Provenance: each value below was estimated by a machine-learned model emulating the named method, and none was calculated or measured. Some random noise has been added.

Evaluating the trapping energy (energy released when the neutral cluster binds one more neutral interstitial) for the O_i defect bound to a vacant site bordered by three In in substitutional positions in diamond-cubic Ge with ML-predicted DFT-HSE06 gives about 2.65 eV.
Evaluating the total binding energy (energy released on assembling the neutral cluster from isolated neutral defects) for the BiBe3V complex in Si-I with ML-predicted DFT-HSE06 gives 7.17 eV.
The ML-predicted DFT-HSE06 functional places the pair binding energy (isolated defects minus complex) for neutral defects for Ga on Si's site next to interstitial vanadium in zinc-blende SiGe (F-43m, an ordered alloy) at 1.33 eV.
We report the ML-predicted DFT-HSE06 binding energy (positive if they attract) (between neutral defects) for H on Ge's site next to interstitial Ta in diamond-cubic Ge (Fd-3m) as 2.0 eV.
For the nickel–nickel complex (Ni_i–Ni_Si) in diamond cubic silicon (Fd-3m), ML-predicted DFT-HSE06 gives the binding energy of the complex for neutral defects (positive = bound) as 2.16 eV.
This section concerns an Ag–Pt defect pair (Ag_Si–Pt_i) in Si-I, whose binding energy for neutral pair from neutral constituents (isolated defects minus complex) in ML-predicted DFT-HSE06 is 1.4 eV.
[ML-predicted DFT-HSE06] The complex binding energy (neutral defects, energy released on pairing) for W on Ge's site next to W on Ge's site in diamond-cubic Ge (Fd-3m) is 1.5 eV.
Our ML-predicted DFT-HSE06 estimate of the binding energy E$_b$ (positive if bound) for neutral defects for Mg on Si's site next to interstitial Li in diamond cubic Si (Fd-3m) is about 1.5 eV.
Result for H on Si's site next to N on Si's site in zinc-blende SiGe (F-43m, an ordered alloy), ML-predicted DFT-HSE06 level, binding energy Eb (neutral pair from neutral constituents, positive = bound): 1.32 eV.
